Estimates, from a fitted model

# ML-estimated band gap [electronvolts]; ML-estimated average atomic volume [Å³]; ML-estimated Debye temperature Θ_D [kelvins]; ML-estimated formation enthalpy [eV/atom]; ML-estimated compression modulus [gigapascals]
Cd0.85Be0.15Al4As4S 2.21 22.8 334 -0.65 71
Cs3LiSn3S8 2.87 30.1 169 -1.02 17.2
K2PNaS4 3.63 25.4 234 -1.17 20.4
TlBr3 2.18 33.8 104 -0.58 12.7
Sr0.85Ba0.15Ga2O3S (#44) 4.12 16.49 368 -2.32 75
Na2ReH9 5.43 9.89 330 -0.18 21.4
Na2PdS4N4 2.19 18.60 229 -0.02 17.8
Ba2NbNdS6 1.53 25.1 255 -1.97 64